# Output of a DFT surrogate (not simulated directly)

ErH2 on Ga2AsP(001) | ML-r2SCAN | areal energy density of the interface -0.20 J/m²